# ML estimates for known or invented materials (not simulated directly)

[ML-r2SCAN+rVV10] C₁₃H₂₁NO₂S₂ in P2₁, No. 4: predicted band-gap energy = 4.0 eV
[ML-DFT-r2SCAN] ScWMoN4 in Pmn21: predicted band-gap energy = 0.0 eV
[ML-r2SCAN+U+rVV10] U₂RbO₆ in Imma, No. 74: predicted band-gap energy = 1.5 eV
[ML-DFT-r2SCAN] KSrLi2MgAsO6 in P-1: predicted band-gap energy = 4.1 eV
[ML-r2SCAN+U] V₃Pt₅Li₄O₁₆ in P2/m, No. 10: predicted band-gap energy = 0.2 eV
[ML-DFT-r2SCAN] Zn₄ScIr in Immm, No. 71: predicted band-gap energy = 0.0 eV
[ML-DFT-r2SCAN] Ti4Sb3O2 in P4/mmm: predicted band-gap energy = 0.0 eV
[ML-DFT-r2SCAN] ZnPt₄Mg₃ in Fm3̄m, No. 225: predicted band-gap energy = 0.0 eV